Estimates, from a fitted model

Columns: ML-estimated ΔH_f [eV/atom]; ML-estimated volume per atom [Å³]
Ca2Ac3Cl13 is -2.8, 27
PuH2 is -0.61, 12.6
ThPt2 is -1.2, 20
U3Au is -0.14, 22
Th3As2 is -1.2, 26
Sr3Th2Ta2Si3O18 is -3.4, 13.9
U2Fe2Ge (P4/mbm, tetragonal) is -0.26, 17.1
Y0.96Pa0.04H1.92 is -0.77, 12.0